Properties predicted by machine learning for known or invented materials.

We ran ML-r2SCAN on DyPdLa2 in No. 74 and found that its K_0 is 43.0 GPa.
We ran ML-r2SCAN on NaY3SeO7 in P21/c and found that its effective mass of a hole (m*_h) is 3.8 m₀.
When crystalline Ru3Al on amorphous Al2O3 with 7 O/nm² between them is calculated with ML-r2SCAN (remark: a learned potential made the glass; this method failed a lab check), the EWF is 5.30 eV.
When Ti15Nb9Zn2Ru18 in No. 75 is calculated with ML-r2SCAN, the estimated VBM–CBM gap is 0.00 eV.
When InSb/Ge0.875Sn0.125 on In0.25Ga0.75As(110) is calculated with ML-HSE06 + SOC (remark: this method failed a lab check), the conduction-band edge of Ge0.875Sn0.125 above that of InSb is 0.12 eV.
We ran ML-r2SCAN+rVV10 on a BaCu2O2(100)/ZnSe(100) junction (remark: this method failed a lab check) and found that its work of separation is 1.17 J m-2.
When a dilute Ba solute in Mo in Im-3m is calculated with ML-r2SCAN, the solution energy referenced to the solute's elemental chemical potential is 6.23 eV.
When a HfSiS contact to ML PdS2 is calculated with ML-r2SCAN+rVV10, the rigid work of separation is 0.29 J m-2.